Machine-learning estimates, not calculations

4H-CSi (P63mc), Zn(C)-N(i) associate; ML-HSE06 hybrid DFT; binding energy of the complex (energy released on pairing) for EF at the CBM: -0.79 eV
m-HfO2, Li(Hf)-N(O) associate; ML-HSE06 hybrid DFT; binding energy of the complex (energy released on pairing) for Li(Hf)′ + N(O)• -> (Li(Hf)-N(O))×: 3.47 eV
alpha-quartz O2Si (P3221), Cu(i)-Fe(i) associate; estimated HSE06 hybrid DFT; binding energy of the complex (energy released on pairing) for neutral defects: 1.29 eV